Properties predicted by machine learning for known or invented materials (not calculations).

Q: What does ML-r²SCAN give for ReTi on amorphous HfSiO4 (remark: a learned potential made the glass)?
A: The work of separation W_sep without relaxation is 2.62 J/m^2.

Q: What does ML-r²SCAN give for crystalline Rh3Nb on amorphous HfO2 with 4.5 O/nm² between them (remark: a learned potential made the glass)?
A: The work of separation W_sep without relaxation is 3.35 J/m^2.

Task: estimate the ML-r²SCAN result for PtRe₃/a-ZrO₂ (remark: a learned potential made the glass).
Answer: work of separation W_sep without relaxation 2.34 J/m^2

Q: What does ML-r²SCAN give for Ga3V on amorphous ZrO2 (remark: a learned potential made the glass)?
A: The work of separation W_sep without relaxation is 0.92 J/m^2.

Q: What does ML-r²SCAN give for crystalline Hf₃NbN₄/a-SiO₂ (remark: a learned potential made the glass)?
A: The work of separation W_sep without relaxation is 0.56 J/m^2.

Task: estimate the ML-r²SCAN result for largely disordered ScTa/a-ZrO₂ (remark: a learned potential made the glass).
Answer: work of separation W_sep without relaxation 4.92 J/m^2

Q: What does ML-r²SCAN give for InAl on amorphous Al2O3 (remark: a learned potential made the glass)?
A: The work of separation W_sep without relaxation is 0.96 J/m^2.

Task: estimate the ML-r²SCAN result for V₃Cr/a-SiO₂ (remark: a learned potential made the glass).
Answer: work of separation W_sep without relaxation 2.38 J/m^2

Task: estimate the ML-r²SCAN result for crystalline Hf3CaN4 on amorphous HfSiO4 with 4.5 O/nm² between them (remark: a learned potential made the glass).
Answer: work of separation W_sep without relaxation 3.51 J/m^2

Task: estimate the ML-r²SCAN result for Be3Ga on amorphous HfO2 with 7 O/nm² between them (remark: a learned potential made the glass).
Answer: work of separation W_sep without relaxation 3.87 J/m^2

Q: What does ML-r²SCAN give for crystalline Ag₃Ta/a-HfO₂, with 4.5 interfacial O atoms per nm² (remark: a learned potential made the glass)?
A: The work of separation W_sep without relaxation is 3.22 J/m^2.

Q: What does ML-r²SCAN give for largely disordered AlRe/a-Al₂O₃, with 7 interfacial O atoms per nm² (remark: a learned potential made the glass)?
A: The work of separation W_sep without relaxation is 2.78 J/m^2.

Q: What does ML-r²SCAN give for Zn₃Al/a-Al₂O₃ (remark: a learned potential made the glass)?
A: The work of separation W_sep without relaxation is 1.06 J/m^2.

Task: estimate the ML-r²SCAN result for largely disordered Ti₃Tl/a-HfO₂, with 7 interfacial O atoms per nm² (remark: a learned potential made the glass).
Answer: work of separation W_sep without relaxation 3.38 J/m^2

Q: What does ML-r²SCAN give for largely disordered PtZr/a-HfO₂ (remark: a learned potential made the glass)?
A: The work of separation W_sep without relaxation is 3.83 J/m^2.

Q: What does ML-r²SCAN give for largely disordered Al₃Hf/a-HfO₂ (remark: a learned potential made the glass)?
A: The work of separation W_sep without relaxation is 2.32 J/m^2.

Q: What does ML-r²SCAN give for Be₃Pt/a-HfO₂ (remark: a learned potential made the glass)?
A: The work of separation W_sep without relaxation is 3.46 J/m^2.

Q: What does ML-r²SCAN give for crystalline Ta₃BiC₄/a-ZrO₂, with 7 interfacial O atoms per nm² (remark: a learned potential made the glass)?
A: The work of separation W_sep without relaxation is 2.68 J/m^2.

Q: What does ML-r²SCAN give for largely disordered Ru₃Pb/a-ZrO₂ (remark: a learned potential made the glass)?
A: The work of separation W_sep without relaxation is 1.04 J/m^2.

Q: What does ML-r²SCAN give for crystalline CuIr/a-Al₂O₃ (remark: a learned potential made the glass)?
A: The work of separation W_sep without relaxation is 1.21 J/m^2.

Q: What does ML-r²SCAN give for Ru₃Pt/a-Al₂O₃, with 7 interfacial O atoms per nm² (remark: a learned potential made the glass)?
A: The work of separation W_sep without relaxation is 1.52 J/m^2.

Q: What does ML-r²SCAN give for MoW/a-SiO₂ (remark: a learned potential made the glass)?
A: The work of separation W_sep without relaxation is 1.85 J/m^2.

Task: estimate the ML-r²SCAN result for crystalline MoNbC₂/a-HfSiO₄ (remark: a learned potential made the glass).
Answer: work of separation W_sep without relaxation 0.85 J/m^2

Q: What does ML-r²SCAN give for crystalline W3Ta on amorphous ZrO2 (remark: a learned potential made the glass)?
A: The work of separation W_sep without relaxation is 3.49 J/m^2.